crystal & theory & Schottky barrier Φ$_{n}$ [eV] \\
\hline
Tl(0001) on Sn-ended SrSnO3(010) (orthorhombic perovskite structure) & ML-r²SCAN+rVV10 with HSE06 band edges & 0.67 \\
Mo(110) on BeAl2O4(100) (olivine structure) & ML-r²SCAN+rVV10 with HSE06 band edges & 4.62 \\
Bi(0001) on a CaO(001) substrate & ML-r²SCAN+rVV10 with HSE06 band edges & 3.65 \\
Zn(0001) on NaCl(110) (rock salt structure) & ML-r²SCAN+rVV10 with HSE06 band edges & 2.83 \\
Au(111) on a SrF$_{2}$(110) substrate & ML-r²SCAN+rVV10 with HSE06 band edges & 5.23 \\
Rh(001) on a HfGeO$_{4}$(001) substrate & ML-r²SCAN+rVV10 with HSE06 band edges & 2.39 \\
TiAl(101) on SrO-ended SrTiO3(001) (cubic perovskite structure) & ML-r²SCAN+rVV10 with HSE06 band edges & 0.04 \\
Ag(001) on a CaZrO$_{3}$(001) substrate & ML-r²SCAN+rVV10 with HSE06 band edges & 2.01 \\
Mo(110) on a SnO$_{2}$(100) substrate & ML-r²SCAN+rVV10 with HSE06 band edges & -0.50 \\
Sb(0001) on ZnWO4(010) (wolframite structure) & ML-r²SCAN+rVV10 with HSE06 band edges & 0.86 \\
Ni(111) on a BaO-terminated BaZrO$_{3}$(001) substrate & ML-r²SCAN+rVV10 with HSE06 band edges & 1.82 \\
Pt$_{3}$Sn(111) on an Al-terminated LiAlO$_{2}$(101) substrate & ML-r²SCAN+rVV10 with HSE06 band edges & 3.66 \\